Throughout this document, values are a machine-learned model's estimates of what the named functional would produce, not calculations or measurements. Some random noise has been added.

We report the estimated HSE06 association energy (energy released on pairing, with all species neutral) for a single Ti atom replacing Si paired with Ga substituting for Si at nearest-neighbour distance in Si as 0.4 eV.
Within estimated r2SCAN, the segregation energy (negative when the best interface site is more stable than a site inside the semiconductor) for IrO2 on Si(110) with an interstitial Na atom at the interface (remark: an idealized interface) comes to -2.30 eV.
If you need the complex binding energy (sum of the two neutral formation energies minus that of the neutral pair) for one C atom in place of a host O atom as a nearest neighbour of H occupying one O site in bixbyite Y2O3, estimated HSE06 gives about 1.0 eV.
In the case of one La atom in place of a host Zr atom adjacent to an extra Fe atom between lattice sites in ZrO2, the binding energy (energy released when two neutral defects form a neutral pair) from estimated HSE06 is about 4.6 eV.
The neutral-state binding energy obtained with estimated HSE06 for an extra Ni atom between lattice sites with one Ru atom in place of a host Si atom as its nearest neighbour in Si (Fd-3m) is 1.9 eV.
The short answer is that the estimated r2SCAN segregation energy (dopant energy at the best interface site minus that inside the semiconductor) for Zn on a host lattice site placed at the V2B3-on-Si(001) interface (remark: an idealized interface) is -1.9 eV.
Estimated HSE06 puts the binding energy (neutral pair relative to its separate neutral parts, positive if bound) for a pair of adjacent defects in zinc-blende CdTe comprising one F atom in place of a host Te atom and one vanadium atom in an interstitial position at about 1.3 eV.
The stepwise interstitial binding energy that estimated HSE06 assigns to the vacancy-dopant cluster Zn2V in Si (Fd-3m) after capturing one Zn atom in an interstitial position (remark: all defects neutral) is about 3.8 eV.
The estimated r2SCAN functional places the interfacial work of separation for the In(101)/NaF(001) (rock salt structure) interface after the addition of 11.3 F atoms per square nanometre (remark: not checked against measurements) at about 0.5 J/m².
The estimated HSE06 functional places the binding energy (separated minus paired, all defects neutral) for a complex of the Mo interstitial and the Al-on-W substitution at nearest-neighbour separation in bulk 2H-WS2 at about 1.7 eV.
We report the estimated r2SCAN dopant segregation energy for the Cl interstitial at the buried interface of Hf2Cu (relaxed from COD 1524980)-covered Si(110) (remark: an idealized interface) as -4.1 eV.
For the pair binding energy (neutral charge states, negative if unbound) for an interstitial N atom next to a single C atom replacing N in BN (P63/mmc), the estimated HSE06 value is 1.6 eV.
Applied to an interstitial Cl atom at the interface of Cu on Si(110) (remark: an idealized interface), estimated r2SCAN gives the segregation energy (final minus initial energy as the dopant leaves the semiconductor interior for the best interface site) as -0.9 eV.
We consider Re(0001) in contact with AlN(11-20) (wurtzite structure) across an interface containing an amount of B equivalent to 0.54 ML (remark: not checked against measurements), for which the estimated r2SCAN interfacial work of separation (both surfaces relaxed, impurity retained by the one that binds it more strongly) is 3.25 J/m².
Turning to the Li interstitial with an extra S atom between lattice sites as its nearest neighbour in 4H-SiC, the estimated HSE06 neutral binding energy (referenced to the two isolated neutral defects, positive if pairing is favoured) amounts to 2.3 eV.
